Machine-learning estimates, not calculations

ML-estimated r2SCAN+rVV10 run on Co2MnSi(111)/indium monoselenide (0001) (P6_3/mmc) interface (remark: this method failed a lab check: work of separation) finished: W_sep = 1.58 J m⁻²